Neural-network predictions for known or invented materials (not calculations):

monoclinic La2PdGe in P21/m, monoclinic
functional: ML-r²SCAN
sunlight absorbed by an opaque piece: 48.8 %

orthorhombic SrTaN2 in Cmm2, orthorhombic
functional: ML-r²SCAN
sunlight absorbed by an opaque piece: 69.7 %

orthorhombic BaMg7Ge4Bi4 in Cmmm, orthorhombic
functional: ML-r2SCAN+rVV10
sunlight absorbed by an opaque piece: 51.1 %

tetragonal PtY2Al6 in P4/mmm, tetragonal
functional: ML-r²SCAN
sunlight absorbed by an opaque piece: 39.4 %

tetragonal BaMgGe3 in I-4m2, tetragonal
functional: ML-r²SCAN
sunlight absorbed by an opaque piece: 47.4 %

tetragonal HoRh2Sn2 in I4/mmm, tetragonal
functional: ML-r²SCAN
sunlight absorbed by an opaque piece: 45.5 %

tetragonal Sr2Rh3IrSi4 in P-4m2, tetragonal
functional: ML-r²SCAN
sunlight absorbed by an opaque piece: 45.7 %

monoclinic Zr3Ti9CuC4 in C2/m, monoclinic
functional: ML-r²SCAN
sunlight absorbed by an opaque piece: 46.0 %

Ca2Fe4ZnAl3 in P-4m2
functional: ML-r²SCAN
sunlight absorbed by an opaque piece: 38.9 %

MoSrSn in Pnma
functional: ML-r²SCAN
sunlight absorbed by an opaque piece: 51.5 %

Ca2Ag3Be2 in C2/m
functional: ML-r²SCAN
sunlight absorbed by an opaque piece: 28.3 %

orthorhombic Ta3Cr2Pt in Cmmm, orthorhombic
functional: ML-r²SCAN
sunlight absorbed by an opaque piece: 39.7 %